Estimates, from a fitted model

ML-estimated formation enthalpy [eV/atom]:
Nb9.2Ni3.8 -0.13
TeSe2 -0.03
HfIr -0.98
InSi4 0.07
NaTaTiO5 -3.00
HgH2N 0.06
La2NbBr6Cl5 -1.91
VSiAg2 -0.03
CaKAsO4 -2.41
FeSb -0.08
Zn4H6O -0.30
Y0.4Sc0.6H2.9 -0.59
NGaCl4 -0.74
HoFeS3 -1.45
SrNi -0.04
RbAuI4 -0.63